Calculated results with some random noise added

Calculations on the B_Si-V_C complex in 3C-SiC with approximate HSE06 yield a binding energy for all-neutral constituents of 3.86 eV.
With approximate HSE06, we obtain for the 1NN complex of the Cu interstitial with La on the Hf sublattice in monoclinic HfO2 a binding energy (positive if they attract) (La_Hf(0) + Cu_i(+2) → La_Hf–Cu_i(+2)) of 1.05 eV.
With approximate HSE06, we obtain for F on O's site next to S on O's site in α-quartz SiO2 (remark: the host may rearrange around F_O–S_O(+2)) a binding energy (positive if they attract) (F_O(+1) + S_O(+1) → F_O–S_O(+2)) of -1.05 eV.